Machine-learning estimates, not calculations

crystal & system & method & migration barrier [eV] \\
\hline
3C-carborundum & H–vacancy pair moving on the C sublattice, q = -1 & ML-r²SCAN & 3.06 \\